# Estimates from a network trained on simulations for possibly hypothetical materials (not simulated directly)

[ML-r²SCAN] Rh4Pd2In2Te in P4/mmm: worst-axis ρ0λ = 31.4 ×10⁻¹⁶ Ω m²
[ML-r²SCAN] BaGa3PdPt8Sc9Si2 in P1: worst-axis ρ0λ = 58 ×10⁻¹⁶ Ω m²